Machine-learned estimates follow: all values approximate what the named method would give, and none is a calculation or measurement. Some random noise has been added.

The surrogate HSE06 number for the pair binding energy of Si3N4 with an extra Al atom between lattice sites sitting right next to the O_i defect (remark: all defects neutral) is about 5.9 eV.
The table lists the surrogate HSE06 pair dissociation energy (energy needed to split the neutral pair into isolated neutral defects) for the nearest-neighbour configuration of the Fe interstitial and a single Mg atom replacing Sr in SrTiO3 (I4/mcm) as 2.0 eV.
Applied to the V_Ti defect directly beside the Au_Ti substitutional defect in rutile TiO2 (remark: all defects neutral), surrogate HSE06 gives the binding energy as 1.13 eV.
Within the surrogate HSE06 approximation, the pair binding energy for the 1NN complex of interstitial Sc with interstitial Nb in monoclinic HfO2 (remark: all defects neutral) takes the value -0.20 eV.
For substitutional Bi on the Ga site and the N_i defect in adjacent positions in the Ga2O3 lattice, surrogate HSE06 gives the association energy (energy released on pairing, with all species neutral) as about 3.12 eV.
As for α-Al2O3 containing Ca on the Al sublattice and a single Ni interstitial as nearest neighbours, the neutral-state binding energy with surrogate HSE06 comes out at 6.1 eV.
Going by surrogate HSE06, the pair dissociation energy (energy needed to split the neutral pair into isolated neutral defects) for a single S interstitial in the first coordination shell of one Li atom in an interstitial position in wurtzite ZnO should be 1.81 eV.
The neutral-pair binding energy that surrogate HSE06 assigns to Be substituting for Si and the N-on-C substitution on neighbouring sites in 3C-SiC is 3.17 eV.
The surrogate HSE06 data give the defect-pair binding energy (all species neutral, positive for attraction) for the Ni interstitial as a nearest neighbour of substitutional H on the O site in monoclinic ZrO2 as 2.5 eV.
Within the surrogate HSE06 approximation, the binding energy (energy released when two neutral defects form a neutral pair) for the nearest-neighbour configuration of the Ru interstitial and the N_O substitutional defect in CeO2 takes the value about 2.3 eV.
